Surrogate-model predictions

Calculations on a vacancy on the C sublattice and a single Si atom replacing C on neighbouring sites in 4H-SiC with ML-predicted HSE06 yield a stabilization energy of the pair in Si_C(0) + v_C(0) → Si_C–v_C(0) of 1.21 eV.